ML-r²SCAN predicts that AgGe₂Sn₂ [P4/mbm, #127] has a ρλ product along the best axis of 12.9 ×10⁻¹⁶ Ω m².

ML-r²SCAN gives Y₃RuZn₂ [I-42m, #121] an optical absorption per unit volume of a small spherical particle in water between 700 and 1350 nm of 6.67 μm²/μm³.

ML-r2SCAN+rVV10 shifted to the HSE06 gap gives Y2Lu2Te3S3 [P-1] an estimated E_onset − E_g of 0.904 eV.

ML-r2SCAN+rVV10 predicts that tetragonal CuAu(101) grown on tetragonal CdZnTe₂(100) [zincblende (110)] has an interface dipole of 0.56 eV.

ML-r2SCANh, of the electrons alone, at long wavelengths gives SnC [P6222] a n_max − n_min of 0.204.

ML-r2SCAN+rVV10 shifted to the HSE06 gap predicts that Cs₂SnAs₂Se₆ [P-3, #147] has an ordinary refractive index at 589 nm of 3.20.

ML-r²SCAN gives Sr2Mg8Ga7Ir2 [P321] a C12 of 38 GPa.

ML-r²SCAN gives K₂Rb₂SeSO₈ [Pna2₁, #33] a vib. free energy (298 K) of 20 meV atom⁻¹.